- triple perovskite Ba3NaO9Os2, oxygen vacancy diffusion, path: the easiest: ML-r²SCAN on a learned potential's paths migration barrier 1.11 eV